{"formula": "F-43m BN(110) on P21/c ZrO2(110)", "xc": "ML-r2SCAN+rVV10", "remark": "this method failed a lab check", "work of separation per unit area [J/m2]": 1.66}
{"formula": "R-3m CdCN2(01-12) on I41/a CaZnF4(001)", "xc": "ML-r2SCAN+rVV10", "remark": "this method failed a lab check", "work of separation per unit area [J/m2]": 0.63}
{"formula": "film of ZrH2(101) [I4/mmm] on ThP(100) [Fm-3m]", "xc": "ML-r2SCAN+rVV10", "remark": "this method failed a lab check", "work of separation per unit area [J/m2]": 1.54}
{"formula": "film of Hf2S(10-10) [P63/mmc] on SrAu2O4(112) [I41/a]", "xc": "ML-r2SCAN+rVV10", "remark": "this method failed a lab check", "work of separation per unit area [J/m2]": 5.34}